Task: estimate the ML-r2SCAN result for the (212) surface plane of Sc5Rh4Ir (space group P4/mmm).
Answer: WF 3.5 eV

Task: estimate the ML-r2SCAN+rVV10 result for the (212) surface plane of TiZnMg2 (space group P4/mmm).
Answer: WF 3.8 eV

Q: What does ML-r2SCAN give for the (10-14) surface plane of Y2N (space group P-3m1)?
A: The WF is 2.8 eV.

Task: estimate the ML-r2SCAN result for the (010) surface plane of Pd2TeS2 (space group P21/m).
Answer: WF 5.2 eV

Q: What does ML-r2SCAN give for the (121) surface plane of Sc5Ir6Zn (space group Immm)?
A: The WF is 4.0 eV.

Task: estimate the ML-r2SCAN result for the (101) surface plane of ScCoBi (space group Pnnm).
Answer: WF 3.7 eV

Q: What does ML-r2SCAN give for the (100) surface plane of Ti6Rh7Al16 (space group Fm-3m)?
A: The WF is 4.3 eV.

Task: estimate the ML-r2SCAN result for the (111) surface plane of Al3PtRh (space group P4/mmm).
Answer: WF 4.5 eV